Throughout this document, values are a machine-learned model's estimates of what the named functional would produce, not calculations or measurements. Some random noise has been added.

Property: pair binding strength (energy by which the neutral pair lies below its separate neutral constituents); system: Si occupying one Se site immediately neighbouring interstitial B in bulk 2H-WSe2; ML-HSE06 value: 1.9 eV.
Our ML-HSE06 estimate of the binding energy for a complex of C at a site normally held by S and substitutional Sr on the W site at nearest-neighbour separation in monolayer WS2 (remark: all defects neutral) is 1.11 eV.
ML-r2SCAN work of separation after relaxation for TiN(001) in contact with α-MoB-type MoB(112) across an interface containing 5.2 atoms/nm² of F (remark: not checked against measurements): about 0.3 J/m2.
Turning to S at a site normally held by O next to a single Au atom replacing Ti in anatase TiO2, the ML-HSE06 binding energy (neutral pair relative to its separate neutral parts, positive if bound) amounts to 1.1 eV.
The ML-HSE06 functional places the binding energy (energy released when two neutral defects form a neutral pair) for the 1NN complex of the Nb adatom with the Ca-on-Mo substitution in monolayer MoSe2 at 2.4 eV.
The value we adopt for the ML-r2SCAN+rVV10 relaxed separation energy per unit area of K(110) on LaAlO3(11-20) (rhombohedral perovskite structure) with an amount of Cl equivalent to 1.33 ML trapped beneath the film (remark: this method failed a lab check: a work of adhesion's change between two substrates) is 0.4 J/m2.
Turning to Zn on a host lattice site located at the SiGe(110)/Zr2Si boundary (remark: an idealized interface), the ML-r2SCAN segregation energy (energy change on moving the dopant from inside the semiconductor to its most stable interface site) amounts to -1.37 eV.
System: a single S interstitial with Ga on a host lattice site as its nearest neighbour in Si (Fd-3m); functional: ML-HSE06; neutral-pair binding energy (positive when the pair is more stable than its separate neutral parts): 0.4 eV.
ML-HSE06 binding energy (drop in energy from two distant neutral defects to one neutral pair) for a defect pair in MgO with Sn substituting for Mg next to Mn on the Mg sublattice: 1.3 eV.
Applied to Cu(001) bonded to W5Si3-type W5Si3(101) with Cl at 7.7 atoms per nm² in between (remark: this method has passed no lab check, and failed one on pairs that react), ML-r2SCAN+rVV10 gives the work of separation (relaxed, with the impurity staying on whichever surface gives the lower energy) as 1.0 J/m².
